Values estimated by a neural network for known or invented materials

| crystal | symmetry | functional | remark | result |
|---|---|---|---|---|
| Dy3BC3 | Cmcm | ML-r2SCAN meta-GGA | - | plasma frequency ω_p 1.59 eV |
| KPrO2 (10-14) contacted by Nb2AlC (0001) | - | ML-r²SCAN+rVV10 with HSE06 band edges | this method failed a lab check; 4f levels left out | n-type barrier height 1.06 eV |
| monoclinic Ba6MgSe2S3 | C2/m, #12 | ML-r2SCAN meta-GGA | - | formation enthalpy -1.96 eV per atom |
| In0.25Ga0.75As0.1875Sb0.8125/In0.0625Al0.9375As0.75Sb0.25 heterostructure, pseudomorphic on GaSb(001) | - | ML-HSE06 with spin–orbit coupling | this method failed a lab check | valence band offset ΔE_v (positive if lower in In0.0625Al0.9375As0.75Sb0.25) 0.57 eV |
| (100) orthorhombic Ca2Bi2O7 surface | Imma, #74 | ML-r2SCAN meta-GGA | - | E_vac − E_VBM 5.94 eV |
| triclinic Ca10CuFe4Mo5S30 | P1, #1 | ML-HSE06 hybrid DFT | - | predicted VBM–CBM gap 0.93 eV |
| monoclinic Cs3AsI | C2/m, #12 | ML-r²SCAN+rVV10 | - | formation enthalpy -1.04 eV per atom |
| Sr6Bi3P | P21/c | ML-r2SCAN meta-GGA | - | average linear thermal expansion coefficient at 300 K 13.5 10⁻⁶/K |